monoclinic SrLaHfTaO₄N₂ (#7)
functional: ML-HSE06
optical dielectric constant: 5.5

Ba3SrO4 (Pm-3m)
functional: ML-r2SCANh
optical dielectric constant: 3.6

rhombohedral Nd₄Si₃S₁₂ (#161)
functional: ML-r²SCAN
optical dielectric constant: 6.3

trigonal BaSiTeO₆ (#149)
functional: ML-r²SCAN
optical dielectric constant: 3.2

CsRbSeO3 (P-3m1)
functional: ML-HSE06
optical dielectric constant: 2.6

tetragonal Ca₄Ga₆MoO₁₆ (calcium gallium molybdenum oxide) (#82)
functional: ML-HSE06
optical dielectric constant: 2.9

Rb2Po (Fm-3m)
functional: ML-HSE06
optical dielectric constant: 3.6

InTaF6 (P1)
functional: ML-HSE06
optical dielectric constant: 2.5

cubic Y₃NbO₇ (yttrium niobium oxide) (#225)
functional: ML-r²SCAN
optical dielectric constant: 4.5

trigonal AcMgIO₆ (#149)
functional: ML-r²SCAN
optical dielectric constant: 3.3

monoclinic Ca₆Ge₅O₁₆ (#10)
functional: ML-r²SCAN
r2SCAN electronic dielectric constant: 3.1

Li4PaSe4 (I4122)
functional: ML-r²SCAN
r2SCAN electronic dielectric constant: 5.4

GeBS3 (R-3)
functional: ML-HSE06
optical dielectric constant: 5.9

triclinic Na₃LiTeO₅ (#2)
functional: ML-r²SCAN
r2SCAN electronic dielectric constant: 2.9

monoclinic ScP₆N₁₁ (#12)
functional: ML-r²SCAN
r2SCAN electronic dielectric constant: 4.7

Ca4Mn6O12W (I-43m)
functional: ML-HSE06
optical dielectric constant: 3.6

Mg3Mn2FeSe3O3 (Cmc21)
functional: ML-HSE06
optical dielectric constant: 5.1

cubic Na₄Co₃V₃O₁₂Cl (#218)
functional: ML-r²SCAN
r2SCAN electronic dielectric constant: 3.3

monoclinic AsS₂ (#11)
functional: ML-r²SCAN
r2SCAN electronic dielectric constant: 9

tetragonal TaGa₆PO₁₃ (#113)
functional: ML-r²SCAN
optical dielectric constant: 4.0

orthorhombic AlCrO₃ (aluminum chromium oxide) (#62)
functional: ML-r²SCAN
optical dielectric constant: 4.6

orthorhombic EuAl₃CrF₁₄ (europium aluminum chromium fluoride) (#62)
functional: ML-r2SCAN+U and HSE06
optical dielectric constant: 2.0

monoclinic Tb₂NBr₃ (#12)
functional: ML-r2SCAN and r2SCAN+rVV10
optical dielectric constant: 4.3

monoclinic Sr₁₅PrPPb₃O₂₂ (#12)
functional: ML-HSE06
optical dielectric constant: 3.8